crystal  symmetry  method  static k value
Zn₃MnFe₈S₁₆  No. 114  ML-r²SCAN  11
Sc₂Mn₂Ga₃Ni₃W₅O₃₀  No. 2  ML-r2SCAN+U and HSE06  19
La2Nd2S3N2  C2/m  ML-r²SCAN  20
RbYZnO₃  No. 63  ML-r2SCANh  11